Surrogate-model predictions

estimated r²SCAN+rVV10 predicts that the LaPb3(111) (Pm-3m)/W(111) (Im-3m) interface has a work of interfacial separation of 2.46 J/m^2.
estimated r²SCAN+rVV10 gives the MnPt(001) (P4/mmm)/CuInO2(01-12) (R-3m) interface (remark: this method failed a lab check: work of separation) a work of interfacial separation of 2.08 J/m^2.
estimated r²SCAN+rVV10 predicts that P-6m2 MoP(0001) on F-43m GaN(111)A (remark: this method failed a lab check: work of separation) has a work of interfacial separation of 4.77 J/m^2.
estimated r²SCAN+rVV10 predicts that the Ca(111) (Fm-3m)/MoTe2(0001) (P6_3/mmc) interface (remark: this method failed a lab check: work of separation) has a work of interfacial separation of 0.97 J/m^2.
estimated r²SCAN+rVV10 gives the PaAs2(001) (P4/nmm)/CsICl2(11-20) (R-3m) interface (remark: this method failed a lab check: work of separation) a work of interfacial separation of 0.82 J/m^2.
estimated r²SCAN+rVV10 predicts that Pd(111) on O-ended PdCoO2(0001) (delafossite structure) (remark: this method has passed no lab check, and failed one on pairs that react) has a work of separation (WoS) of 2.92 J/m^2.
estimated r²SCAN+rVV10 predicts that the Sn(101) (I4_1/amd)/ZrTe(11-20) (P-6m2) interface has a work of interfacial separation of 1.39 J/m^2.
estimated r²SCAN+rVV10 gives P63/m Si3N4(10-10) on Fm-3m Rb2Te(111) a work of interfacial separation of 0.84 J/m^2.
estimated r²SCAN+rVV10 gives the Al(001)/In2O3(11−20) (corundum type) interface (remark: this method failed a lab check: a work of adhesion's change between two substrates) a work of separation (WoS) of 2.48 J/m^2.
estimated r²SCAN+rVV10 predicts that the ScNi2(111) (Fd-3m)/Li3TaO4(001) (C2/c) interface (remark: this method failed a lab check: work of separation) has a work of interfacial separation of 1.58 J/m^2.
estimated r²SCAN+rVV10 predicts that Fm-3m Yb(110) on Pm-3m HfIr3(111) has a work of interfacial separation of 2.73 J/m^2.
estimated r²SCAN+rVV10 gives the Nb3Sn(110) (Pm-3n)/AuZn(110) (Pm-3m) interface a work of interfacial separation of 3.92 J/m^2.
estimated r²SCAN+rVV10 predicts that the ThIr5(11-21) (P6/mmm)/Na3Sb(0001) (P6_3/mmc) interface (remark: this method failed a lab check: work of separation) has a work of interfacial separation of 1.68 J/m^2.
estimated r²SCAN+rVV10 predicts that the KBr(110) (Fm-3m)/AlP(110) (F-43m) interface has a work of interfacial separation of 0.4 J/m^2.
estimated r²SCAN+rVV10 gives the Ni3C(10-14) (R-3c)/Co(111) (Fm-3m) interface a work of interfacial separation of 4.27 J/m^2.
estimated r²SCAN+rVV10 predicts that R-3c LaCuO3(01-12) on P-3m1 Mg3Sb2(0001) (remark: this method failed a lab check: work of separation) has a work of interfacial separation of 3.81 J/m^2.